Properties predicted by machine learning for materials that may not exist:

* As2Ge2S5 in P-3m1, S on the Ge site (S_Ge): an ML model of the study of a defect (r2SCAN+rVV10, against HSE06's band edges) (remark: further charges may be stable) defect's formation energy in mid-gap, under the growth that favours it 0.54 eV
* LiGaSiGe3 in C2, Eu-on-Li substitution (Eu_Li), in the growth regime where the defect forms most readily: ML-r2SCAN with HSE06 band edges (remark: further charges may be stable) formation energy with Fermi level in mid gap 1.55 eV
* SrTc2As10 in Pc, Ni at an interstitial site (Ni_i), in the growth regime where the defect forms most readily: ML-r2SCAN+rVV10 with HSE06 band edges (remark: further charges may be stable) formation energy with Fermi level in mid gap 1.30 eV
* Ba3Ti2O7 in Fmm2, La-on-Ba substitution (La_Ba), in the growth regime where the defect forms most readily: ML-r2SCAN with HSE06 band edges (remark: further charges may be stable) formation energy with Fermi level in mid gap -1.79 eV
* RbSnBi in I-42d, Ni-on-Bi substitution (Ni_Bi), in the growth regime where the defect forms most readily: ML-r2SCAN with HSE06 band edges (remark: further charges may be stable) formation energy with Fermi level in mid gap 1.95 eV
* Cs3NaGe4 in Cmcm, B at an interstitial site (B_i): an ML model of the study of a defect (r2SCAN, against HSE06's band edges) (remark: further charges may be stable) defect's formation energy in mid-gap, under the growth that favours it 2.77 eV
* HgS (mercury(II) sulfide) in P3221, missing S atom (v_S), in the growth regime where the defect forms most readily: ML-r2SCAN+rVV10 with HSE06 band edges (remark: further charges may be stable) formation energy with Fermi level in mid gap 0.85 eV
* Sr7Hf(BO3)6 in R-3, Ni on B's site, in the growth that favours it most: ML-r2SCAN with HSE06 band edges (remark: further charges may be stable) formation energy with Fermi level in mid gap 1.20 eV
* Ge3SiO8 in P3221, In on Ge's site, in the growth that favours it most: ML-r2SCAN with HSE06 band edges (remark: further charges may be stable) formation energy with Fermi level in mid gap 2.02 eV
* CdZnSe2 in I-42d, Li-on-Cd substitution (Li_Cd), in the growth regime where the defect forms most readily: ML-r2SCAN+rVV10 with HSE06 band edges (remark: further charges may be stable) formation energy with Fermi level in mid gap 0.14 eV
* BaLaAlTiO6 in P4mm, interstitial Cs: an ML model of the study of a defect (r2SCAN, against HSE06's band edges) (remark: further charges may be stable) defect's formation energy in mid-gap, under the growth that favours it 7.90 eV
* Mg2Zn3SeS4 in I-4m2, Rb at an interstitial site (Rb_i), in the growth regime where the defect forms most readily: ML-r2SCAN with HSE06 band edges (remark: further charges may be stable) formation energy with Fermi level in mid gap 2.53 eV